Estimated by a model fitted to DFT

## orthorhombic Ir$_2$Si(001)/WC-type ZrTe(10$\bar{1}$0)
ML-estimated r2SCAN+rVV10 results
ideal work of separation: 1.52 J/m²

## cubic Ir(111)/cubic AgBr(100)
ML-estimated r2SCAN+rVV10 results
remark: this method failed a lab check: work of separation
ideal work of separation: 1.45 J/m²

## Cr(110) deposited on CaWO$_4$(001) (scheelite type)
ML-estimated r2SCAN+rVV10 results
remark: this method failed a lab check: a work of adhesion's change between two substrates
ideal work of separation: 1.73 J/m²

## tetragonal Nb$_{21}$S$_8$(100)/trigonal PtSe$_2$(0001)
ML-estimated r2SCAN+rVV10 results
ideal work of separation: 1.74 J/m²

## hexagonal TaS$_2$(0001)/monoclinic NdS$_2$(100)
ML-estimated r2SCAN+rVV10 results
remark: this method failed a lab check: work of separation
ideal work of separation: 0.61 J/m²

## hexagonal Cr$_2$AlC(0001)/cubic Si(111)
ML-estimated r2SCAN+rVV10 results
remark: this method failed a lab check: work of separation
ideal work of separation: 3.88 J/m²

## Pmmn Ag3Sn(100) on Pm-3m NdCd(110)
ML-estimated r2SCAN+rVV10 results
ideal work of separation: 1.92 J/m²

## I4/mcm Ta2Ni(110) on Pbcn AlTaO4(010)
ML-estimated r2SCAN+rVV10 results
remark: this method failed a lab check: work of separation
ideal work of separation: 2.58 J/m²